Values estimated by a neural network (not calculations):

[ML-r²SCAN+U] NaPtH3InP2O10 [#15]: elastic constant C33 = 109 GPa
[ML-DFT (r2SCAN)] K2LiRhF6 [#225]: energy distance from the lowest conduction band to the next = 0.18 eV
[ML-r²SCAN+U] Cs14MnBe7Al7V2O32 [#164], 300 K: ω at 90% κph accumulation = 336 cm^-1
[ML-r²SCAN + spin-orbit coupling] RaSr2Sb2 [#164]: spin-splitting energy ΔE (CB) = 0.0 meV
[ML-r²SCAN shifted to the HSE06 gap] Rb2CaO2 [Ibam]: birefringence Δn at 589 nm = 0.038
[ML-DFT (r2SCAN)] Mn3Nb2Te8 [#55]: predicted Eg^SOC = 0.00 eV
[ML-DFT (r2SCAN)] Nd3AlO6 [#36]: equivalent Debye temperature for the first phonon frequency moment = 646 K
[ML-DFT (r2SCAN)] Gd3SnO6 [#36]: electronic DOS at the Fermi energy = 0.081 per eV per atom
[ML-DFT (r2SCAN)] Hf4AgHg [P4/mmm]: imaginary part of the dielectric function at 633 nm = 20.6
[ML-DFT (r2SCAN)] CrAu6Ga [#139]: solar-weighted absorptance of an optically thick sample = 31.4 %
[ML-DFT (r2SCAN)] CaGe2O5 [#15]: vibrational free energy at 50 K = 75.0 meV atom⁻¹
[ML-r²SCAN+rVV10] CsNaCd2Sb2 [#99]: basal-plane hole effective mass = 0.303 m_0